Approximate values from a learned model.

When Zn3Si8Ni9Ge4 (C2/m) is calculated with ML-r²SCAN+rVV10, the shear modulus of elasticity is 57 GPa. We ran ML-r²SCAN+rVV10 on W2Te3 (P4/nmm) and found that its bulk modulus B0 is 41.4 GPa. When Si_P in triclinic SbP15 (P-1) is calculated with ML-DD-RSH-CAM (remark: further charges may be stable), the transition level ε(0/-) measured from the VBM is 0.62 eV. We ran ML-HSE on a-Al11Ge34Se30Te25 (remark: a learned potential made the glass) and found that its estimated band gap excluding tail states is 1.72 eV.